Formula & Space group & Case & Method & Remark & Result \\
\hline
(10-1)-oriented monoclinic ordered In0.4Al0.6As surface & C2 & - & ML-r2SCAN meta-GGA & - & specific surface energy 0.74 J/m^2 \\
C23Li32As4 & P1 & - & ML-r²SCAN+rVV10 & - & effective mass of a hole (m*_h) 1.22 m_e \\
YSi2(001) [I4_1/amd] on a CuAu(110) [P4/mmm] substrate & - & - & ML-r²SCAN+rVV10 & this method failed a lab check & ideal work of separation 2.61 J/m^2 \\
monoclinic MgSSeZn & P2_1/m & - & ML-r²SCAN+rVV10 & - & ΔH_f -1.19 eV per atom \\
rhombohedral Be3GdP3 & R-3 & - & ML-HSE06 hybrid DFT & - & predicted energy band gap 0.75 eV \\
monoclinic F6Li2O16SiW4Zn4 & C2/m & - & ML-r²SCANh & - & predicted energy band gap 4.47 eV \\
interface between W(110) and orthorhombic perovskite-type LaGaO3(010) & - & - & ML-r²SCAN+rVV10 with HSE06 band edges & - & n-type SBH 2.07 eV \\
a-(SiO2)0.684(B2O3)0.191(Al2O3)0.059(Ta2O5)0.066 & - & - & ML-r²SCAN+rVV10 & a learned potential made the glass & Young's modulus E 53 GPa \\
rhombohedral Cl2Mn2O & R-3m & - & ML-r²SCAN+rVV10 & - & effective mass of a hole (m*_h) 2.65 m_e \\
RuAl(100) [Pm-3m] on a BeS(110) [F-43m] substrate & - & - & ML-r²SCAN+rVV10 & this method failed a lab check & ideal work of separation 2.41 J/m^2 \\
double-layer LiPH2O2 & - & - & ML-r²SCAN+rVV10 & this method failed a lab check & W_sep 0.153 J/m^2 \\
AuSiNS & Pna21 & (110) surface & an ML model of the study of adsorption in HSE06+D4 (starting from r²SCAN's structures) & - & HSE06-D4 E_ad of S -0.07 eV \\